Surrogate-model predictions

1. monoclinic HfO2 (P21/c), Br on O's site next to Zr on Hf's site: ML-HSE06 hybrid DFT pairing energy for Fermi level at the conduction band minimum (positive = bound) 0.35 eV
2. magnesium oxide, Cr–Zn defect pair (Cr<sub>i</sub>–Zn<sub>Mg</sub>): ML-HSE06 hybrid DFT pairing energy for neutral pair from neutral constituents (positive = bound) 0.65 eV
3. alpha-alumina (R-3c, no. 167), Be–Zr defect pair (Be<sub>i</sub>–Zr<sub>Al</sub>): ML-predicted HSE06 hybrid DFT pairing energy for neutral pair from neutral constituents (positive = bound) 1.36 eV
4. 2H-molybdenum disulfide (P6<sub>3</sub>/mmc, no. 194), Se–P defect pair (Se<sub>S</sub>–P<sub>Mo</sub>): estimated HSE06 hybrid DFT pairing energy for Fermi level at the conduction band minimum (positive = bound) 0.07 eV
5. monoclinic IGZO (P2/m, no. 10), vacancy–Zr defect pair (V<sub>Zn</sub>–Zr<sub>In</sub>), atomically ordered alloy: ML-HSE06 hybrid DFT pairing energy for Zr<sub>In</sub><sup>+</sup> + V<sub>Zn</sub><sup>0</sup> ⇌ (Zr<sub>In</sub>-V<sub>Zn</sub>)<sup>+</sup> (positive = bound) 0.23 eV
6. α-quartz SiO2 (P3221), Te on O's site next to interstitial Li: estimated HSE06 hybrid DFT pairing energy for Te<sub>O</sub><sup>2+</sup> + Li<sub>i</sub><sup>+</sup> ⇌ (Te<sub>O</sub>-Li<sub>i</sub>)<sup>3+</sup> (positive = bound) -1.28 eV
7. hexagonal lanthanum oxide (P-3m1, no. 164), F–Cl defect pair (F<sub>i</sub>–Cl<sub>O</sub>): ML-HSE06 hybrid DFT pairing energy for Cl<sub>O</sub><sup>-</sup> + F<sub>i</sub><sup>-</sup> ⇌ (Cl<sub>O</sub>-F<sub>i</sub>)<sup>2-</sup> (positive = bound) 0.46 eV
8. wurtzite AlN (P63mc), Sn on Al's site next to W on Al's site: ML-predicted HSE06 hybrid DFT pairing energy for Fermi level at the conduction band minimum (positive = bound) 0.4 eV
9. bixbyite indium oxide (Ia-3, no. 206), Mn–Si defect pair (Mn<sub>i</sub>–Si<sub>In</sub>): ML-estimated HSE06 hybrid DFT pairing energy for Si<sub>In</sub><sup>+</sup> + Mn<sub>i</sub><sup>2+</sup> ⇌ (Si<sub>In</sub>-Mn<sub>i</sub>)<sup>3+</sup> (positive = bound) 0.2 eV
10. rutile tin dioxide (P4<sub>2</sub>/mnm, no. 136), Ta–Ta defect pair (Ta<sub>Sn</sub>–Ta<sub>Sn</sub>): estimated HSE06 hybrid DFT pairing energy for Ta<sub>Sn</sub><sup>+</sup> + Ta<sub>Sn</sub><sup>+</sup> ⇌ (Ta<sub>Sn</sub>-Ta<sub>Sn</sub>)<sup>2+</sup> (positive = bound) -0.21 eV
11. silicon, Ge–Cd defect pair (Ge<sub>Si</sub>–Cd<sub>Si</sub>): ML-predicted HSE06 hybrid DFT pairing energy for Cd<sub>Si</sub><sup>2-</sup> + Ge<sub>Si</sub><sup>0</sup> ⇌ (Cd<sub>Si</sub>-Ge<sub>Si</sub>)<sup>2-</sup> (positive = bound) 0.01 eV
12. rhombohedral lanthanum aluminate, N–Cu defect pair (N<sub>O</sub>–Cu<sub>Al</sub>): ML-estimated HSE06 hybrid DFT pairing energy for Cu<sub>Al</sub><sup>+</sup> + N<sub>O</sub><sup>4+</sup> ⇌ (Cu<sub>Al</sub>-N<sub>O</sub>)<sup>5+</sup> (positive = bound) 0.83 eV